Estimates for ideal, clean interfaces

According to estimated r2SCAN+rVV10, Cu3Au (111) on an Al-terminated aluminium diboride-structured AlB2 (0001) substrate (remark: this method has passed no lab check, and failed one on pairs that react) has an ideal work of separation (W_sep) of 3.1 J m-2.

According to estimated r2SCAN+rVV10, I41/amd WB(001) on P63/mmc CuS(0001) has a separation work of 2.2 J m-2.

At the estimated r2SCAN+rVV10 level, Ge (100) deposited on TlSbTe2 (10-14) shows a separation work of 0.9 J m-2.

At the estimated r2SCAN+rVV10 level, Pm-3m Ni3Si(111) on Cmcm TiSi2(010) shows a separation work of 3.8 J m-2.

At the estimated r2SCAN+rVV10 level, I-42d ZnSiAs2(110) on Pa-3 SrN2O6(110) shows a separation work of 0.3 J m-2.

At the estimated r2SCAN+rVV10 level, Cu3Al (001) deposited on tetragonal ZrO2 (001) (remark: this method failed a lab check: work of separation) shows a separation work of 1.1 J m-2.

At the estimated r2SCAN+rVV10 level, Ni2Si (100) deposited on Zr3Al3C5 (0001) shows a separation work of 3.3 J m-2.

According to estimated r2SCAN+rVV10, SrSn (001) deposited on CaSnF6 (01-12) (remark: this method failed a lab check: work of separation) has a separation work of 0.8 J m-2.